Calculated results with some random noise added

approximate HSE06 predicts that the Ta-Al pair (Ta<sub>Hf</sub>–Al<sub>Zr</sub>) in monoclinic ordered Hf<sub>0.5</sub>Zr<sub>0.5</sub>O<sub>2</sub> in Pc, monoclinic (an ordered alloy) has a transition level above valence band (+1/0) of 0.96 eV.
approximate HSE06 gives the S-In pair (S<sub>Ge</sub>–In<sub>Ge</sub>) in Ge (germanium) a binding energy (positive if they attract) (In_Ge(-1) + S_Ge(+2) → In_Ge–S_Ge(+1)) of 1.25 eV.
approximate HSE06 gives Ga on Al's site next to interstitial H in alpha-Al2O3 in R-3c a binding energy (positive if they attract) (Fermi level at mid-gap) of 0.17 eV.
approximate HSE06 predicts that C on Si's site next to interstitial H in 3C-SiC in F-43m has a binding energy (positive if they attract) (between neutral defects) of 2.11 eV.
approximate HSE06 predicts that the W-Mg pair (W<sub>Hf</sub>–Mg<sub>Hf</sub>) in m-hafnia (remark: some electrons of W_Hf(-3) may be the host's own) has a binding energy (positive if they attract) (Fermi level at the conduction band's bottom) of -0.54 eV.
approximate r²SCAN predicts that diffusion of interstitial Ti in zircon-type hafnium silicate (4+ charge state) (remark: r2SCAN's barrier changed by +0.55 eV from the smaller supercell to the larger, so it may not be converged in the cell's size) has a migration barrier (along [0 0 1]) of 0.94 eV.
approximate HSE06 predicts that Ca on Y's site next to Zr on Y's site in cubic Y2O3 in Ia-3 has a binding energy (positive if they attract) (Ca_Y(-1) + Zr_Y(-1) → Ca_Y–Zr_Y(-2)) of -0.04 eV.
approximate HSE06 predicts that the vacancy-N pair (V<sub>O</sub>–N<sub>O</sub>) in zircon-type ZrSiO<sub>4</sub> (remark: N_O–v_O(+1) has rearranged away from the named sites) has a binding energy (positive if they attract) (Fermi level at mid-gap) of 1.28 eV.
approximate HSE06 gives the P-Mg pair (P<sub>In</sub>–Mg<sub>In</sub>) in InP (indium phosphide) a binding energy (positive if they attract) (Mg_In(-1) + P_In(0) → Mg_In–P_In(-1)) of 0.3 eV.
approximate HSE06 gives Pt on Si's site next to Se on Si's site in diamond cubic Si in Fd-3m a binding energy (positive if they attract) (Fermi level at mid-gap) of 1.17 eV.
approximate HSE06 gives Ti on Ga's site next to a vacancy of O in β-Ga2O3 in C2/m a binding energy (positive if they attract) (between neutral defects) of -0.11 eV.
approximate HSE06 predicts that diffusion of interstitial H in AlAs (aluminum arsenide) (1+ charge state) has a migration barrier (in all three dimensions) of 0.61 eV.